Estimated by a model fitted to DFT

- Mg(0001)/BeAl2O4(100) interface: ML-r2SCAN+rVV10 (remark: this method failed a lab check: a work of adhesion's change between two substrates) ideal work of separation 1.65 J m⁻²
- I-42d CuInSe2(101) on I-42m Cu2ZnGeSe4(101): ML-r2SCAN+rVV10 ideal work of separation 1.4 J m⁻²
- tetragonal BaTiO3(100) covered by WC-type MoP(10-11): ML-r2SCAN+rVV10 (remark: this method failed a lab check: work of separation) ideal work of separation 1.87 J m⁻²
- F-43m InP(111)B on R-3m KYS2(0001): ML-r2SCAN+rVV10 ideal work of separation 0.59 J m⁻²
- AuCu3-type TmIn3(111) covered by hexagonal TaB2(0001): ML-r2SCAN+rVV10 ideal work of separation 3.61 J m⁻²
- D03 Fe3Al(100) covered by tetragonal TiAl(110): ML-r2SCAN+rVV10 ideal work of separation 4.73 J m⁻²
- kesterite Cu2ZnSnS4(100) covered by orthorhombic InPO4(011): ML-r2SCAN+rVV10 ideal work of separation 1.21 J m⁻²
- tetragonal Ir3Si(101) covered by L12 NbRh3(111): ML-r2SCAN+rVV10 ideal work of separation 5.53 J m⁻²
- Pa-3 PdSb2(100) on Fm-3m Mg2Si(110): ML-r2SCAN+rVV10 (remark: this method failed a lab check: work of separation) ideal work of separation 1.23 J m⁻²
- L10 MnPt(001) covered by cubic TaIr3(110): ML-r2SCAN+rVV10 ideal work of separation 5.36 J m⁻²
- tetragonal BaWO4(001) covered by cubic Co2MnGa(100): ML-r2SCAN+rVV10 (remark: this method failed a lab check: work of separation) ideal work of separation 1.35 J m⁻²
- cubic TbHg(111) covered by fcc Cu(110): ML-r2SCAN+rVV10 ideal work of separation 2.65 J m⁻²